Estimated by a model fitted to DFT

ML-r2SCAN+rVV10 run on Fm-3m Co2FeAl (100) on an I4/mmm SnF4 (001) substrate (remark: this method failed a lab check: work of separation) finished: work of separation (WoS) = 1.2 J m⁻²
ML-r2SCAN+rVV10 run on P6/mmm ThIr5 (0001) on a P4/mmm CuAu (001) substrate finished: work of separation (WoS) = 4.35 J m⁻²
ML-r2SCAN+rVV10 run on I4/mcm Nb5Si3 (110) on a R-3c AlF3 (01-12) substrate (remark: this method failed a lab check: work of separation) finished: work of separation (WoS) = 0.88 J m⁻²
ML-r2SCAN+rVV10 run on I4/m Zr5Te4 (100) on a Fm-3m Mg2Si (111) substrate (remark: this method failed a lab check: work of separation) finished: work of separation (WoS) = 0.39 J m⁻²
ML-r2SCAN+rVV10 run on Pm-3m TiIr3 (110) on a Fm-3m Co (100) substrate finished: work of separation (WoS) = 4.34 J m⁻²
ML-r2SCAN+rVV10 run on Pnma IrGe (001) on a Pm-3m FeRh (110) substrate finished: work of separation (WoS) = 3.17 J m⁻²
ML-r2SCAN+rVV10 run on Pnma Ru2Si (001) on a P4/mbm Hf3Si2 (111) substrate finished: work of separation (WoS) = 4.37 J m⁻²
ML-r2SCAN+rVV10 run on Fm-3m Ni(111) on P63/mmc Sr(10-10) finished: work of separation (WoS) = 2.44 J m⁻²
ML-r2SCAN+rVV10 run on Pnma HfSi (001) on an I4/mcm W5Si3 (110) substrate finished: work of separation (WoS) = 3.66 J m⁻²
ML-r2SCAN+rVV10 run on P-4m2 InGaAs2 (100) [zincblende (110)] on a R-3m CuCrO2 (1-102) substrate finished: work of separation (WoS) = 0.7 J m⁻²
ML-r2SCAN+rVV10 run on Im-3m W (100) on a Pnma Co2Si (100) substrate finished: work of separation (WoS) = 6.53 J m⁻²
ML-r2SCAN+rVV10 run on P4mm BaTiO3 (100) on an I4/mmm Sr3Ti2O7 (001) substrate finished: work of separation (WoS) = 2.91 J m⁻²
ML-r2SCAN+rVV10 run on P2/c Lu2WO6(101) on P2/c YTaO4(001) finished: work of separation (WoS) = 2.33 J m⁻²
ML-r2SCAN+rVV10 run on P63/mmc MnSb (10-10) on a Fm-3m NaCl (100) substrate (remark: this method failed a lab check: work of separation) finished: work of separation (WoS) = 0.21 J m⁻²
ML-r2SCAN+rVV10 run on Cmcm HfGe2 (010) on a Fd-3m Ti2C (100) substrate finished: work of separation (WoS) = 2.84 J m⁻²
ML-r2SCAN+rVV10 run on Fd-3m YRh2 (111) on a Pmc21 AlGaN2 (010) [wurtzite (10-10)] substrate (remark: this method failed a lab check: work of separation) finished: work of separation (WoS) = 2.54 J m⁻²
ML-r2SCAN+rVV10 run on Pm-3m ZrIr3 (111) on a P6/mmm HfB2 (0001) substrate finished: work of separation (WoS) = 5.91 J m⁻²
ML-r2SCAN+rVV10 run on P213 CoSi (110) on a Pm-3m TbMg (110) substrate finished: work of separation (WoS) = 2.81 J m⁻²
ML-r2SCAN+rVV10 run on I4/m Nb5Se4 (110) on a P-3m1 SrMg2Bi2 (10-11) substrate (remark: this method failed a lab check: work of separation) finished: work of separation (WoS) = 0.56 J m⁻²
ML-r2SCAN+rVV10 run on P42/mnm MoO2 (101) on a P-62m Pd2Ge (11-21) substrate finished: work of separation (WoS) = 1.79 J m⁻²
ML-r2SCAN+rVV10 run on P63/mmc MoSe2 (0001) on a Cmcm CsCuO (110) substrate finished: work of separation (WoS) = 0.29 J m⁻²
ML-r2SCAN+rVV10 run on AgMg (110)/NbN (001) interface (remark: this method has passed no lab check, and failed one on pairs that react) finished: interfacial cleavage energy = 1.43 J m⁻²
ML-r2SCAN+rVV10 run on Fd-3m LaRh2 (100) on a R-3m B6O (01-12) substrate (remark: this method failed a lab check: work of separation) finished: work of separation (WoS) = 3.99 J m⁻²
ML-r2SCAN+rVV10 run on I4/mcm W2B (101) on a Pnma Co2Si (101) substrate finished: work of separation (WoS) = 5.68 J m⁻²